Machine-learning estimates, not calculations

- Al3Sc (111) bonded to Al-terminated Ti2AlN (0001): surrogate r²SCAN+rVV10 (remark: this method has passed no lab check, and failed one on pairs that react) work of separation 2.4 J m⁻²
- R3m NiS (11-20)/Pm-3m HfRu (110): surrogate r²SCAN+rVV10 work of separation 3.05 J m⁻²
- P42/mmc PtS (101)/R-3m RbTbSe2 (0001): surrogate r²SCAN+rVV10 work of separation 0.41 J m⁻²
- P4/mbm Ta3B2 (110)/Pm-3m YbPd (111): surrogate r²SCAN+rVV10 work of separation 3.26 J m⁻²
- P-3m1 SnSe2 (0001)/F-43m GaN (111)A: surrogate r²SCAN+rVV10 work of separation 1.11 J m⁻²
- Cmcm Sr3Sn2O7 (100)/Pm-3m CsPbBr3 (110): surrogate r²SCAN+rVV10 work of separation 0.38 J m⁻²
- Pm-3m VTc(111) on Pm-3n Nb3Au(100): surrogate r²SCAN+rVV10 work of separation 5.05 J m⁻²
- Pb (111) bonded to BaSO4 (100): surrogate r²SCAN+rVV10 (remark: this method failed a lab check: a work of adhesion's change between two substrates) work of separation 0.37 J m⁻²
- R-3c Fe2O3 (0001)/Pnma Ca2Si (100): surrogate r²SCAN+rVV10 work of separation 3.21 J m⁻²
- Pm-3m TbHg(100) on Pm-3m NbRh3(100): surrogate r²SCAN+rVV10 work of separation 3.95 J m⁻²
- R-3m LiPb (01-12)/Im-3m Ir3Ge7 (110): surrogate r²SCAN+rVV10 work of separation 1.59 J m⁻²
- Im-3m V (100)/P63/mmc Mg (0001): surrogate r²SCAN+rVV10 work of separation 2.3 J m⁻²